Machine-learning estimates, not calculations

| formula | functional | remark | work of separation W<sub>sep</sub> [J m⁻²] |
|---|---|---|---|
| Pm-3n V3Sn(111) on P-3m1 TiTe2(0001) | surrogate r²SCAN+rVV10 | - | 1.69 |
| trigonal TiTe<sub>2</sub>(0001)/trigonal CaI<sub>2</sub>(0001) interface | surrogate r²SCAN+rVV10 | this method failed a lab check: work of separation | 0.17 |
| monoclinic MoO<sub>2</sub>(010)/trigonal BaSb<sub>2</sub>O<sub>6</sub>(11-20) interface | surrogate r²SCAN+rVV10 | this method failed a lab check: work of separation | 2.03 |
| hexagonal Zr<sub>5</sub>Al<sub>3</sub>C(10-10)/cubic Pd<sub>3</sub>Sn(100) interface | surrogate r²SCAN+rVV10 | - | 4.52 |
| α-B<sub>6</sub>O(0001)/orthorhombic LaGaO<sub>3</sub>(110) interface | surrogate r²SCAN+rVV10 | - | 3.31 |
| Fm-3m ScAs(100) on Fm-3m BaO(100) | surrogate r²SCAN+rVV10 | this method failed a lab check: work of separation | 1.27 |
| hexagonal Y<sub>5</sub>Ge<sub>3</sub>(10-10)/hexagonal CrSi<sub>2</sub>(10-10) interface | surrogate r²SCAN+rVV10 | this method failed a lab check: work of separation | 3.49 |
| R-3m RbSmO2(0001) on F-43m BeSe(111)A | surrogate r²SCAN+rVV10 | - | 0.45 |
| P63/mcm Zr5Ge3(10-10) on Fm-3m Ir(100) | surrogate r²SCAN+rVV10 | - | 5.65 |
| tetragonal MoO<sub>2</sub>(101)/trigonal SiO<sub>2</sub>(10-10) interface | surrogate r²SCAN+rVV10 | this method failed a lab check: work of separation | 3.86 |
| Pnma LaLuO3(100) on R-3m RbHoO2(0001) | surrogate r²SCAN+rVV10 | - | 0.3 |
| delafossite PtCoO<sub>2</sub>(01-12)/hexagonal MoS<sub>2</sub>(0001) interface | surrogate r²SCAN+rVV10 | this method failed a lab check: work of separation | 0.74 |
| Fd-3m HfMo2(100) on P6222 NbSi2(10-11) | surrogate r²SCAN+rVV10 | - | 5.18 |
| P42/mnm CrO2(100) on P63/mmc Li3As(10-11) | surrogate r²SCAN+rVV10 | this method failed a lab check: work of separation | 1.63 |
| P63/mmc Tb(10-10) on P63/mmc Ti2GaN(0001) | surrogate r²SCAN+rVV10 | - | 2.93 |
| Ca(001)/TiAl-terminated Ti<sub>3</sub>AlN(111) | surrogate r²SCAN+rVV10 | this method has passed no lab check, and failed one on pairs that react | 1.87 |
| fcc Pd(110)/tetragonal Y<sub>2</sub>BiO<sub>2</sub>(101) interface | surrogate r²SCAN+rVV10 | - | 2.42 |
| Fm-3m Rh(111) on I-42d SiO2(100) | surrogate r²SCAN+rVV10 | this method failed a lab check: work of separation | 2.04 |
| I-42m Cu2CdSnTe4(103) on P63/mmc CuScO2(10-10) | surrogate r²SCAN+rVV10 | - | 0.58 |
| Fm-3m Ir(100) on Fm-3m VH2(110) | surrogate r²SCAN+rVV10 | - | 4.24 |
| P6/mmm MgB2(0001) on Pnma SrRuO3(100) | surrogate r²SCAN+rVV10 | - | 3.19 |
| tetragonal Ta<sub>3</sub>B<sub>2</sub>(110)/hexagonal ZrB<sub>2</sub>(10-11) interface | surrogate r²SCAN+rVV10 | - | 4.92 |
| cubic TaIr<sub>3</sub>(111)/hexagonal Zr(0001) interface | surrogate r²SCAN+rVV10 | - | 5.26 |
| antiperovskite K<sub>3</sub>AuO(110)/half-Heusler LiZnN(110) interface | surrogate r²SCAN+rVV10 | - | 0.96 |
| Ir(111)/LiTaO<sub>3</sub>(10−10) | surrogate r²SCAN+rVV10 | this method failed a lab check: a work of adhesion's change between two substrates | 1.4 |
| Sc(0001)/Mo<sub>2</sub>C(101) | surrogate r²SCAN+rVV10 | this method has passed no lab check, and failed one on pairs that react | 4.28 |
| Ce(111)/baddeleyite-type ZrO<sub>2</sub>(−111) | surrogate r²SCAN+rVV10 | this method failed a lab check: a work of adhesion's change between two substrates | 1.8 |
| tetragonal CoSn<sub>2</sub>(101)/fcc Rh(111) interface | surrogate r²SCAN+rVV10 | - | 3.19 |
| cubic ZrRh<sub>3</sub>(111)/cubic SrPd<sub>2</sub>(111) interface | surrogate r²SCAN+rVV10 | - | 2.91 |
| P6/mmm CoSn(0001) on Cmc21 MoP2(010) | surrogate r²SCAN+rVV10 | - | 2.67 |
| cubic Cu<sub>3</sub>TaSe<sub>4</sub>(100)/rhombohedral Ba<sub>2</sub>NF(10-14) interface | surrogate r²SCAN+rVV10 | - | 1.3 |
| antifluorite Ir<sub>2</sub>P(100)/orthorhombic HfSi(001) interface | surrogate r²SCAN+rVV10 | - | 5.11 |